Within ML-r2SCAN+rVV10, melt-quenched amorphous magnesium lanthanum zirconium oxynitride (Mg0.56La0.23Zr0.21O0.622N0.469) (remark: a learned potential made the glass) is found to have a formation energy of -2.30 eV per atom. Within ML-hybrid DFT (HSE06), a Pt_Au center in tetragonal Au2MgS2 (space group I4_1/a) (remark: further charges may be stable) is found to have an acceptor level (0/-) above Ev of 1.43 eV. triclinic B5C36N5 (01-1) (space group P1) (from the bulk band edges) was studied in ML-DFT (r2SCAN), where its E_vac − E_VBM equals 4.88 eV. Within ML-r2SCAN+rVV10, monoclinic MgHf2Ba2H8O8F4 (space group Pc) is found to have an effective mass of holes of 8.9 mₑ. the a-SiO2/a-HfO2 interface with Lu–Th oxide interlayer (cation ratio 50:50) was studied in ML-DFT (r2SCAN) (remark: a learned potential made the glass; this method failed a lab check; the HfO2 is largely crystalline), where its Vth shift equals -0.285 V. Within ML-DFT (r2SCAN), orthorhombic GeS (space group Pnnm) (remark: without LO-TO splitting) is found to have a highest phonon wavenumber at q = 0 (without LO–TO splitting) of 338 cm⁻¹. Within an ML model of a dielectric-dependent hybrid with spin–orbit coupling, the YAl0.5Sc0.5O3/SrZr0.75Ti0.25O3 heterojunction, (001) orientation, at the in-plane lattice constant of SrTiO3 (remark: this method failed a lab check) is found to have a valence band offset Ev(YAl0.5Sc0.5O3) − Ev(SrZr0.75Ti0.25O3) of 0.19 eV. Ag5AsS4Cl2 (space group Amm2) was studied in ML-hybrid DFT (HSE06), where its optical dielectric constant equals 5.45. amorphous Ta47Si40Al13 oxide was studied in an ML model of a learned potential, where its ρ equals 4.49 g/cc. the AlAsP (31.25% P)/GaP heterojunction, (001) orientation, at the in-plane lattice constant of GaAs was studied in ML-HSE06 with spin–orbit coupling (remark: this method failed a lab check), where its conduction band offset Ec(GaP) − Ec(AlAs0.6875P0.3125) equals 0.06 eV. melt-quenched amorphous AlBBiOx (Al:B:Bi = 46:29:25) was studied in ML-r2SCAN with HSE06's shift (remark: a learned potential made the glass; this method failed a lab check), where its predicted Tauc-plot optical bandgap equals 4.24 eV. TaRu on amorphous Al2O3 with 7 O/nm² between them was studied in ML-DFT (r2SCAN) (remark: a learned potential made the glass), where its unrelaxed W_sep equals 2.28 J m-2. Within ML-hybrid DFT (HSE06), a Sr_i center in monoclinic HfSr7N6 (space group P2_1/c) (remark: further charges may be stable) is found to have an acceptor level (0/-) above Ev of 2.08 eV. orthorhombic AuPd6Zn16La8 (space group Immm) was studied in ML-DFT (r2SCAN), where its ΔEf equals -0.57 eV per atom. Within ML-DFT (r2SCAN), monoclinic Sr24Rb8TeSe3 (001) (space group Pm) is found to have an E_surf of 0.20 J m-2. Within ML-r2SCAN+rVV10 with HSE06 band edges, C2/m CuAl(001) on P21/c As2Se3(010) (remark: this method failed a lab check) is found to have a barrier height ΦBn of 1.13 eV.